{"formula": "Pd-terminated delafossite-type PdCoO2(0001)/CuAu(101) interface", "xc": "ML-r2SCAN+rVV10", "remark": "this method failed a lab check", "ideal work of separation [J m⁻²]": 3.73}
{"formula": "monoclinic CdLi2GeSe2S2", "sg": "C2", "case": "Li diffusion via vacancies, ion charge: 1, path: the easiest", "xc": "ML-r2SCAN on a learned potential's paths", "migration energy ΔEm [eV]": 0.58}